ML-r2SCAN predicts that CaY2S2F4 (space group I4/mmm, #139) has an estimated energy gap of 2.07 eV.